Compound; Symmetry; System; Functional; Lattice thermal conductivity κ_pure of isotopically pure material [W/mK]
monoclinic Mn9AlV2Co4Ag3O34; C2/c; at 300 K; ML-r2SCAN+U; 9.0